# Predictions of a model fitted to DFT for known or invented materials (not calculations)

compound; space group; case; functional; remark; result
In0.625Ga0.375As0.75Sb0.25/In0.625Al0.1875Ga0.1875As0.75Sb0.25 heterojunction, (001) orientation, at the in-plane lattice constant of InP; -; -; ML-HSE06 + spin-orbit coupling; this method failed a lab check; valence-band offset (In0.625Ga0.375As0.75Sb0.25 minus In0.625Al0.1875Ga0.1875As0.75Sb0.25) 0.09 eV
MgBaSe2; P-4m2; V_Se^× defect, Se-rich chemical potentials; ML-r²SCAN+rVV10; -; formation energy E_f 4.41 eV
amorphous SiO2–HfO2 dielectric stack incorporating a layer of V–Na–O with cation fractions of 75% V and 25% Na; -; -; ML-r²SCAN; "a learned potential made the glass; this method failed a lab check; the HfO2 is largely crystalline"; change in threshold voltage -0.726 V
B2S6O21; P-1; (10-1) surface, from the bulk band edges; ML-HSE; -; ionization potential (IP) 10.63 eV
(101) ordered SrRhGe0.5Si0.5 surface; P4mm; -; ML-RPBE; -; RPBE Ead(OH) -1.56 eV
Cr3Se4; P63/m; -; ML-r²SCAN; -; bulk modulus B0 48.1 GPa
HfNbB4; P6/mmm; -; ML-r²SCAN; -; bulk resistivity at room temperature 7.4 micro-ohm cm
Ge4H13GaO2; P-1; -; ML-r²SCAN+rVV10; -; E_form -0.23 eV/atom
ordered Sn0.75Ge0.25O2; Immm; H_i defect; an ML model of the study of a defect (r²SCAN, against HSE06's band edges, with one trapped carrier's self-interaction removed); further charges may be stable; ΔEf of the defect at midgap under optimal growth conditions for its formation -0.48 eV
TiRe3Si3NiAu; R32; -; ML-r²SCAN; -; E_form -0.34 eV/atom
(101) Rb2AgTaS4 surface; Fddd; from the bulk band edges; ML-HSE; -; ionization potential (IP) 5.07 eV
LiMgRhH6; F-43m; -; ML-HSE; -; estimated band gap 4.08 eV
monolayer Sb2Te3 on PdBi2; -; -; ML-r²SCAN+rVV10; -; unrelaxed work of separation W_sep 0.37 J/m2
Li2Pt(IO3)6; P3; N_O defect; ML-HSE; further charges may be stable; (0/-) level relative to the valence band maximum 2.24 eV
amorphous In28.5Si11.6O47.9N12; -; -; an ML model of a learned potential; -; mass density (ρ) 4.55 g/cm3
crystalline Mo3Ni deposited on a-HfO2, with 7 interfacial O atoms per nm²; -; -; ML-r²SCAN; "a learned potential made the glass; this method failed a lab check"; WF_eff 4.61 eV
single-layer Sb2Te3 supported on Zn(0001); -; -; ML-r²SCAN+rVV10; -; unrelaxed work of separation W_sep 0.49 J/m2
TiTa13N7; P3; -; ML-r²SCAN; -; E_form -1.06 eV/atom
Mg2SnO4; Fd-3m; Mg migration by the vacancy mechanism, charge: 2, path: the easiest; ML-r²SCAN on a learned potential's paths; -; migration barrier 1.29 eV
Sr3Ga4Si3Ir6Au4; Amm2; -; ML-r²SCAN; -; intraband plasma frequency 3.26 eV
LaCoIn5; P4/mmm; -; ML-r²SCAN; -; direction-averaged coefficient of linear thermal expansion (CLTE) at room temperature 15.3 ×10⁻⁶ K⁻¹
InP(100)–ZrCr2 interface; -; -; ML-r²SCAN with HSE06 band edges; this method failed a lab check; electron barrier height 0.32 eV
V3Te21Mo21W3I8; P-62m; -; ML-r²SCAN+rVV10; -; E_form -0.30 eV/atom
solid solution of hydrogen in ruthenium at a temperature of 600 K; -; -; ML-r²SCAN; -; free energy of grain boundary segregation -0.50 eV